# Predictions of a model fitted to DFT for materials that may not exist

crystalline PtTc gate electrode on a-Al₂O₃ | ML-r2SCAN meta-GGA (remark: a learned potential made the glass) | unrelaxed work of separation: 1.74 J/m^2
Cr₂GeO₁₁Sc₂ (R3̄, rhombohedral) | ML-r2SCAN meta-GGA | electron effective mass m*: 2.68 m0
amorphous Ge20Ga6Te74 | ML-r2SCAN+D3 (remark: a learned potential made the glass) | formation energy per atom (ΔEf): 0.03 eV atom⁻¹
Bi (0001) in contact with NaTaO₃ (120) (orthorhombic perovskite structure) | ML-r2SCAN+rVV10 with HSE06 band edges | barrier height ΦBn: 0.19 eV